# Values estimated by a neural network for possibly hypothetical materials (not first-principles results)

ML-r2SCAN run on Na2Pr4O2Br9 [P21/m] finished: bulk modulus B0 = 25.0 GPa
ML-r2SCAN run on CdTi₂O₆ (cadmium titanium oxide) [P3̄1m] finished: bulk modulus B0 = 146 GPa
ML-r2SCAN run on intermetallic Mg₄Pd₅Sn [P4/mmm] finished: bulk modulus B0 = 107 GPa
ML-r2SCAN run on intermetallic HoYPt₂Hf₄ [P6̄] finished: bulk modulus B0 = 108 GPa